These calculated values have been blurred a little, so none is exact

formula  space group  case  method  remark  result
theta-alumina  -  missing Al atom  approximate hybrid DFT (HSE06)  -  trap level E<sub>t</sub> − E<sub>v</sub> (1−/2−) 2.49 eV
diamond cubic silicon  -  Au-C pair (Au<sub>Si</sub>–C<sub>i</sub>)  approximate hybrid DFT (HSE06)  Au_Si–C_i(-1) can rearrange into a lower defect; Au_Si–C_i can rearrange into a lower defect  trap level E<sub>t</sub> − E<sub>v</sub> (1−/2−) 0.32 eV
4H-silicon carbide  P6<sub>3</sub>mc  Si-F pair (Si<sub>C</sub>–F<sub>i</sub>)  approximate hybrid DFT (HSE06)  -  trap level E<sub>t</sub> − E<sub>v</sub> (3+/1+) 0.89 eV
MgO (magnesium oxide)  Fm-3m  Al-F pair (Al<sub>Mg</sub>–F<sub>O</sub>)  approximate hybrid DFT (HSE06)  -  trap level E<sub>t</sub> − E<sub>v</sub> (2+/0) 5.6 eV